These calculated values have been blurred a little, so none is exact

{"compound": "diamond cubic Si", "space_group": "Fd-3m, cubic", "system": "O_i–N_i pair", "method": "approximate HSE06", "E_bind for (N_i–O_i)′ formed from N_i′ + O_i× (positive if bound) [eV]": 1.27}
{"compound": "sapphire (Al2O3)", "system": "Va_Al–Zn_Al pair", "method": "approximate HSE06", "remark": "Zn_Al–v_Al(+2) can rearrange into a lower defect; Zn_Al–v_Al can rearrange into a lower defect; v_Al(+2) can rearrange into a lower defect; the host may rearrange around v_Al(+2); v_Al can rearrange into a lower defect", "E_bind for (Zn_Al–Va_Al)•• formed from Zn_Al× + Va_Al•• (positive if bound) [eV]": -0.06}